# ML estimates for real and hypothetical materials

ML-r2SCAN+rVV10 with HSE06 band edges run on CuPd(110) on KBr(110) (rock salt structure) finished: Schottky barrier to the conduction band = 2.36 eV